ML-r2SCAN meta-GGA predicts that hexagonal gallium selenite (Ga2(SeO3)3) (space group P6_3/m, hexagonal) has a hole mass of 10.1 m_e. ML-r²SCAN+rVV10 gives amorphous silver-tin-tellurium-sulfur (31 at.% Ag, 5 at.% Sn, 54 at.% Te and 10 at.% S) (remark: a learned potential made the glass) a density of 6.71 g/cm³. ML-HSE06 hybrid DFT predicts that trigonal K3ZnMg2F9 (space group P-3m1, trigonal) has a predicted band gap of 8.53 eV. ML-HSE06 + spin-orbit coupling gives an In0.375Al0.625As0.625P0.375/In0.125Al0.3125Ga0.5625As0.8125P0.1875 heterostructure (substrate: InP(001)) (remark: this method failed a lab check) an electron barrier from the first layer into the second of -0.21 eV. ML-DFT (PBEsol) predicts that the (10-10) surface of YCo4Si (space group P-6m2) has a surface energy of 2.16 J/m2. an ML model of the study of a defect (r²SCAN, against HSE06's band edges, with one trapped carrier's self-interaction removed) predicts that a F_O center in hexagonal Ga12O17 (space group P6_3/mmc, hexagonal) (remark: further charges may be stable) has a defect's formation energy in mid-gap, under the growth that favours it of -0.62 eV. ML-r²SCAN+rVV10 with HSE06 band edges predicts that a Ho_Al center in orthorhombic AlGaHg2Te3Se2 (space group Cmc2_1, orthorhombic) (remark: further charges may be stable; 4f levels left out) has a transition level above valence band (0/-1) of 1.40 eV. ML-HSE06 + spin-orbit coupling gives an AlAs0.4375Sb0.5625/MgS heterostructure (substrate: GaAs(001)) (remark: this method failed a lab check) an electron barrier from the first layer into the second of 0.29 eV. ML-r²SCAN with HSE06 band edges gives Ta3Au on InAlP2(001) (remark: this method failed a lab check) an electron barrier of 1.04 eV. an ML model of a learned potential predicts that amorphous Si29.4Al6.1Sc2.7O41.4N20.4 has a density of 2.69 g/cm³. ML-HSE06 hybrid DFT gives rhombohedral K12BiNb3S16 (space group R3m, rhombohedral) a predicted band gap of 2.16 eV. ML-r2SCAN meta-GGA predicts that monoclinic In2P2N7 (space group P2_1/c, monoclinic) has a static dielectric constant of 17.3. ML-r2SCAN meta-GGA predicts that tetragonal Sc2ZrPt9 (space group P4/nmm, tetragonal) has a predicted band gap of 0.00 eV. ML-r²SCAN+rVV10 with HSE06 band edges gives Pt(001) on CaTiO3(001) (orthorhombic perovskite structure) an electron barrier of 0.82 eV. ML-r2SCAN meta-GGA gives amorphous Al31.2Si9.3O47.6N11.9 (remark: a learned potential made the glass) a formation energy of -2.65 eV/atom. ML-r2SCAN meta-GGA predicts that tetragonal ordered Zr0.25Ti0.75N (space group P4/mmm, tetragonal) has a bulk modulus of 280 GPa.